Calculated results with some random noise added

approximate HSE06 hybrid DFT run on wurtzite gallium nitride, F_i–F_i (remark: the host may rearrange around F_i–F_i(+2); a lower state of F_i–F_i(+2) may be missing; F_i can rearrange into a lower defect) finished: E_bind (positive = bound) for Fermi level at the valence band maximum = 4.29 eV
approximate HSE06 hybrid DFT run on diamond cubic silicon (space group Fd-3m), B_Si–Cu_i finished: E_bind (positive = bound) for neutral pair from neutral constituents = 1.65 eV